These calculated values have been blurred a little, so none is exact

Q: What does approximate HSE06 give for a missing silicon atom in hafnon, HfSiO4 (remark: v_Si(-4) may not be converged; v_Si can rearrange into a lower defect)?
A: The transition level above valence band (-1/-4) is 3.09 eV.

Task: estimate the approximate HSE06 result for interstitial N beside Ge replacing a Si atom in silicon.
Answer: ε(0/-1) measured down from the conduction band edge 0.35 eV